* Ba₅In₂Se₈ [Fmm2]: ML-r2SCANh (remark: without LO-TO splitting) highest Γ-point phonon frequency 233 cm⁻¹
* Rb₂Al₂CdAgRhBr₁₄ [P2₁/c]: ML-r2SCAN+rVV10 estimated energy band gap 1.74 eV